Estimates, from a fitted model

ML-estimated average atomic volume [Å³]:
Cs3Th2P5S18 [Cc] 28.0
UP2H2CO8 13.14
Mo$_2$U$_3$Li$_{13}$K$_3$O$_{23}$ 12.22
NaNp4Se3S2O23 14.85
In$_2$Pu 25.1
U$_2$KO$_4$F$_5$ 16.35
UAs$_2$O$_9$ 15.33
Co$_2$In$_{15}$U$_3$ 22.8